Estimates, from a fitted model

Columns: ML-estimated shear modulus [gigapascals]; ML-estimated thermal conductivity κ [W m⁻¹ K⁻¹]
As4Re3 = 98, 9.9
HoPr2Sb2Zn (space group F-43m) = 39.1, 5.7
O1.2Ni2Sn1.8 = 45.7, 31.4
NbTaV = 48.9, 16.4
Mn3.42Sn0.58 = 56, 6.0
TiB1.98Si0.02 = 261, 106
Cl9KTe2 = 6.0, 0.53
Ca2.9Zn0.1Se4 = 23.8, 1.33
B2MoPd = 126, 34.7
Ce3Ni6Sn5 = 39.3, 15.5
Cu2HfSn2 (space group P-3m1) = 44.0, 18.1
AlC3Mn4 = 102, 13.2
Cr0.79Fe0.21 = 108, 9.3
Cs6InLi3Sb4 = 7.8, 0.55
titanium monochloride = 24.9, 4.07
Zr0.98Y0.02O1.971 = 91, 6.0